Surrogate-model predictions

3C-SiC (F-43m), boron substituting for carbon paired with a H_Si substitution by surrogate HSE06 → energy lowering upon pairing, B_C(0) + H_Si(0) → B_C–H_Si(0) 2.38 eV
2H-WS2 (P63/mmc), complex of Li replacing a W atom and N on the S site by estimated HSE06 → binding energy (Fermi level at the conduction band's bottom) -1.07 eV
zinc-blende GaAs, complex of one Ca atom in place of a host Ga atom and In at a site normally held by Ga at nearest-neighbour separation by surrogate HSE06 → binding energy of the complex formed via Ca_Ga(-1) + In_Ga(0) → Ca_Ga–In_Ga(-1) -0.05 eV
alpha-Al2O3, B at an Al site paired with a Mn atom at an interstitial site by ML-estimated HSE06 → binding energy evaluated at the conduction band's bottom 1.7 eV
InGaZnO4 (P2/m), As_O-V_O pair, an ordered alloy by ML-estimated HSE06 → binding energy (positive if they attract) (between neutral defects) 1.41 eV
alpha-quartz GeO2 (P3121), Al on Ge's site next to Mg on Ge's site by ML-predicted HSE06 → binding energy (positive if they attract) (Al_Ge(-1) + Mg_Ge(-2) → Al_Ge–Mg_Ge(-3)) -1.64 eV
alpha-quartz SiO2 (P3221), 1NN complex of substitutional Mg on the Si site with the As_O substitutional defect by ML-predicted HSE06 → binding energy (positive if they attract) (As_O(0) + Mg_Si(-2) → As_O–Mg_Si(-2)) 0.75 eV
HfZrO4 (Pc), complex of one Mg atom in place of a host Hf atom and Re substituting for Hf at nearest-neighbour separation, an ordered alloy by ML-HSE06 → energy released by the reaction Mg_Hf(-2) + Re_Hf(+3) → Mg_Hf–Re_Hf(+1) 1.21 eV
β-Si3N4 (P63/m), first-neighbour pair formed by S at a site normally held by N and C on the N sublattice by ML-predicted HSE06 → binding energy of the pair in charge state +2 -0.28 eV
cuprite Cu2O, first-neighbour pair formed by the Sc_Cu substitutional defect and Cl substituting for O by surrogate HSE06 → pair binding energy for a Fermi level at the conduction band's bottom 0.37 eV
wurtzite GaN, Ca at a Ga site next to Re in place of one Ga atom by ML-predicted HSE06 → binding energy for Ca_Ga(-1) + Re_Ga(+2) → Ca_Ga–Re_Ga(+1) 1.17 eV
molybdenite (MoS2) (P63/mmc), F at a site normally held by S paired with one Mg atom in place of a host Mo atom at nearest-neighbour distance by ML-HSE06 → energy gain upon F_S(+1) + Mg_Mo(-2) → F_S–Mg_Mo(-1) 2.14 eV
zinc-blende GaP (F-43m), interstitial Fe in the first coordination shell of the O_i defect by surrogate HSE06 → reaction energy gain for Fe_i(+1) + O_i(0) → Fe_i–O_i(+1) 0.34 eV
diamond cubic Si, Ag on Si's site next to Bi on Si's site by ML-predicted HSE06 → charge-conserving binding energy for Ag_Si(-1) + Bi_Si(0) → Ag_Si–Bi_Si(-1) 1.21 eV
CuAu-I ordered InGaAs2 (P-4m2), Zn substituting for In with the Ge-on-In substitution as its nearest neighbour, an ordered alloy by ML-HSE06 → binding energy (positive if they attract) (Ge_In(+1) + Zn_In(-1) → Ge_In–Zn_In(0)) 0.24 eV
zinc-blende ZnSe, single Re atom replacing Zn in the first coordination shell of a single In atom replacing Zn by estimated HSE06 → binding energy in the neutral charge state 0.56 eV
rutile TiO2, complex of Mg on the Ti site and Zn replacing a Ti atom by ML-HSE06 → binding energy associated with Mg_Ti(0) + Zn_Ti(+1) → Mg_Ti–Zn_Ti(+1) 0.57 eV
ceria (CeO2) (Fm-3m), interstitial Be next to interstitial vanadium (V, which isn't a vacancy) by estimated DFT-HSE06 → E<sub>b</sub> ((Be<sub>i</sub>–vanadium<sub>i</sub>)<sup>•••</sup> from Be<sub>i</sub><sup>••</sup> + vanadium<sub>i</sub><sup>•</sup>, positive if bound) 0.24 eV
germanium, nearest-neighbour configuration of one N atom in place of a host Ge atom and substitutional Bi on the Ge site by ML-estimated HSE06 → binding energy (positive if they attract) (Fermi level at the valence band's top) 0.63 eV
hafnon (HfSiO4), first-neighbour pair formed by the Hf vacancy and Al on the Si sublattice by ML-estimated HSE06 → binding energy (positive if they attract) (Al_Si(-1) + v_Hf(+2) → Al_Si–v_Hf(+1)) 1.09 eV
α-BeO, As at an O site paired with a Mg atom occupying a Be site by ML-HSE06 → energy released by the reaction As_O(-1) + Mg_Be(0) → As_O–Mg_Be(-1) 0.16 eV
rutile SnO2 (P42/mnm), Be on Sn's site next to a vacancy of Sn by ML-predicted HSE06 → binding energy for Be_Sn(0) + v_Sn(0) → Be_Sn–v_Sn(0) 1.96 eV
bixbyite In2O3, W on In's site next to W on In's site by ML-estimated HSE06 → neutral complex dissociation energy -0.97 eV
rhombohedral perovskite LaAlO3, substitutional Be on the La sublattice next to Hf in place of one Al atom by estimated HSE06 → binding energy (positive if they attract) (Be_La(+1) + Hf_Al(+1) → Be_La–Hf_Al(+2)) 0.43 eV
wurtzite ZnO (P63mc), Sn on Zn's site next to Ti on Zn's site by ML-predicted HSE06 → binding energy (attraction positive) for Sn_Zn(+1) + Ti_Zn(+1) + e⁻ → Sn_Zn–Ti_Zn(+1) 0.16 eV
monoclinic HfO2, interstitial O beside As at an O site by estimated HSE06 → neutral complex dissociation energy 2.71 eV
C-type Sc2O3, Mg at a Sc site next to substitutional Nb on the Sc sublattice by ML-estimated HSE06 → binding energy for all-neutral constituents 3.89 eV
h-BN (P63/mmc), Mg in place of one B atom next to a vacant N site by estimated HSE06 → reaction energy gain for Mg_B(-1) + v_N(0) → Mg_B–v_N(-1) 3.5 eV
cubic Y2O3 (Ia-3), interstitial Li and one Li atom in an interstitial position side by side by ML-estimated HSE06 → pair binding energy at total charge 0 0.55 eV
β-Ga2O3, Be on Ga's site next to Y on Ga's site by ML-estimated HSE06 → defect-pair binding energy for Be_Ga(+1) + Y_Ga(0) → Be_Ga–Y_Ga(+1) 0.45 eV
sphalerite-type CdTe, La-on-Cd substitution directly beside substitutional Cl on the Te site by ML-HSE06 → binding energy for E_F pinned at the valence band's top -0.07 eV
monoclinic ZrO2 (P21/c), Ba on Zr's site next to C on Zr's site by ML-HSE06 → binding energy (positive if they attract) (Ba_Zr(-2) + C_Zr(0) → Ba_Zr–C_Zr(-2)) 1.48 eV